Estimated by a model fitted to DFT

Crystal & Symmetry & System & Theory & Result \\
\hline
wurtzite ZnO & - & Sn on the Zn sublattice immediately neighbouring P at a site normally held by Zn & ML-estimated HSE06 & binding energy (positive if they attract) (P_Zn(+1) + Sn_Zn(+1) + e⁻ → P_Zn–Sn_Zn(+1)) 0.47 eV \\
3C-SiC & F-43m & Y on Si's site next to a vacancy of Si & estimated HSE06 & binding energy (Fermi level at mid-gap) 0.96 eV \\